Machine-learning estimates, not calculations

compound & functional & remark & work of separation per unit area [J/m²] \\
\hline
LuMg(100) deposited on ZrB2(11-20) & surrogate r2SCAN+rVV10 & - & 3.9 \\
monoclinic MoO2(010) deposited on LaZn5(0001) & surrogate r2SCAN+rVV10 & - & 1.9 \\
LaZn5(0001) deposited on TiIr3(100) & surrogate r2SCAN+rVV10 & - & 4.5 \\
BaI2(101) deposited on InGaN2(110) [wurtzite (10-10)] & surrogate r2SCAN+rVV10 & - & 0.8 \\
Zr5Te6(10-10) deposited on InSiTe3(0001) & surrogate r2SCAN+rVV10 & this method failed a lab check: work of separation & 0.4 \\
HfSiO4(100) deposited on SrY2O4(100) & surrogate r2SCAN+rVV10 & - & 1.2 \\
GdScO3(110) deposited on hexagonal MoS2(0001) & surrogate r2SCAN+rVV10 & - & 0.5 \\
LaSn3(110) deposited on ThNi2(10-10) & surrogate r2SCAN+rVV10 & - & 3.3 \\
Fm-3m CoSi2(110) on Pnma Ni2Ge(100) & surrogate r2SCAN+rVV10 & - & 3 \\
Fd-3m HfMo2(100) on C2/c BiO2(100) & surrogate r2SCAN+rVV10 & this method failed a lab check: work of separation & 6.8 \\
YB6(110) deposited on B(11-20) & surrogate r2SCAN+rVV10 & this method failed a lab check: work of separation & 2.5 \\
Cmcm HfSi2(010) on P63/m Nb3Se4(10-10) & surrogate r2SCAN+rVV10 & - & 1.6 \\
P6322 Ni3N(0001) on F-43m AlAs(110) & surrogate r2SCAN+rVV10 & this method failed a lab check: work of separation & 2.5 \\
C2 Ni5Ge3(100) on Fm-3m LaTe(100) & surrogate r2SCAN+rVV10 & - & 2.4 \\
Cu2ZnSiTe4(110) deposited on InAs(110) & surrogate r2SCAN+rVV10 & - & 0.7 \\
Pm-3m Pd3Sn(110) on I4/mmm Sm2O2Te(103) & surrogate r2SCAN+rVV10 & this method failed a lab check: work of separation & 1.6 \\